NaYCdF6(0001) slab (space group P3), from the bulk band edges
functional: ML-HSE06
ionisation energy: 10.0 eV

Ti6Fe5Ge(0 1 5) slab (space group Immm)
functional: ML-PBEsol
work function: 4.0 eV

Ca2MgPd5 (space group I4/mmm)
functional: ML-r2SCAN
modulus of rigidity: 37 GPa

YSn3 contact on Ge(111)
functional: ML-r²SCAN with HSE06 band edges
remark: this method failed a lab check
Schottky barrier Φn: 0.4 eV

Zn4In2Ga4Te7S4(1 1 0) slab (space group C2)
functional: ML-r²SCAN+rVV10
specific surface energy: 0.5 J m⁻²

C15H15N3O5Zn (space group P2_1)
functional: ML-r²SCAN+rVV10
hole effective mass: 9 m0

GaSb/AlSb0.4375As0.5625 heterojunction, (001) orientation, at the in-plane lattice constant of InAs
functional: ML-HSE06 + SOC
remark: this method failed a lab check
conduction-band edge of AlAs0.5625Sb0.4375 above that of GaSb: 0.0 eV

LaMgSc3Ti2 (space group Pnma)
functional: ML-r2SCAN
plasma energy: 1.4 eV

InP3 contact on c-BN(001)
functional: ML-r²SCAN with HSE06 band edges
remark: this method failed a lab check
Schottky barrier Φn: 3.2 eV

Gd6SiGe2B6O24 (space group Pbcn)
functional: ML-r2SCAN
modulus of rigidity: 84 GPa

Al2Mo4O9 (space group P-3c1)
functional: ML-r2SCAN
bulk modulus B0: 228 GPa

amorphous Si66Al19Ca11Hf4 oxynitride with 45% N
functional: ML-r²SCAN+rVV10
remark: a learned potential made the glass
ρ: 3.2 g/cm3

IrBe gate electrode on a-HfO2
functional: ML-r2SCAN
remark: a learned potential made the glass; this method failed a lab check
Φm,eff: 4.2 eV

amorphous 71Lu2O3·29Al2O3
functional: ML-r2SCAN
remark: a learned potential made the glass
DC dielectric constant: 13

CdGaP7Au6S19 (space group P3m1)
functional: ML-r²SCANh
low-frequency dielectric constant: 8

Cs2RuO3 (space group P1)
functional: ML-r2SCAN
hole effective mass: 25 m0